Estimates from a network trained on simulations (not simulated directly):

Within ML-r2SCAN, orthorhombic Na3FeTe2Se2 [Cmm2] (calculated at 300 K) is found to have a lattice thermal conductivity without isotope scattering of 0.56 W/(m K).
Within ML-r2SCAN, orthorhombic CaY2O4 [Cmcm] (calculated at 300 K) is found to have a lattice thermal conductivity without isotope scattering of 5.9 W/(m K).
Within ML-r2SCAN, rhombohedral Sr2Zr3O8 [R-3m] (temperature: 300) is found to have an isotropic average of the lattice thermal conductivity tensor at 300 K without isotopic disorder (phonon Boltzmann equation, r2SCAN meta-GGA) of 7.5 W/(m K).
Within ML-r2SCAN+U, trigonal Sr3HfSn2O9 [P-3m1] (calculated at 300 K) is found to have a lattice thermal conductivity without isotope scattering of 3.9 W/(m K).
BaCaHf3O8 [P-1] (at 300 K) was studied in ML-r2SCAN, where its lattice thermal conductivity without isotope scattering equals 3.10 W/(m K).
orthorhombic CaDy3Cd5Sb3O6 [Pnma] (calculated at 300 K) was studied in ML-r2SCAN, where its lattice thermal conductivity without isotope scattering equals 1.45 W/(m K).
triclinic Sc2SnPdS4 [P-1] was studied in ML-r2SCAN, where its isotropic average of the lattice thermal conductivity tensor at 300 K without isotopic disorder (phonon Boltzmann equation, r2SCAN meta-GGA) equals 1.70 W/(m K).
Within ML-r2SCAN+U, orthorhombic Sr9V5Tc2O21 [Pnma] (calculated at 300 K) is found to have a lattice thermal conductivity without isotope scattering of 3.01 W/(m K).
CaSnS3 [Cmcm] (at 300 K) was studied in ML-r2SCAN, where its lattice thermal conductivity without isotope scattering equals 3.5 W/(m K).
Within ML-r2SCAN+rVV10, cubic NaTbS2 [Fd-3m] is found to have an isotropic average of the lattice thermal conductivity tensor at 300 K without isotopic disorder (phonon Boltzmann equation, r2SCAN meta-GGA) of 4.0 W/(m K).
rhombohedral SrHgO2 [R-3m] was studied in ML-r2SCAN, where its isotropic average of the lattice thermal conductivity tensor at 300 K without isotopic disorder (phonon Boltzmann equation, r2SCAN meta-GGA) equals 11.9 W/(m K).
trigonal In2Ga4Pd2O13 [P31c] (calculated at 300 K) was studied in ML-r2SCAN+U, where its lattice thermal conductivity without isotope scattering equals 10.4 W/(m K).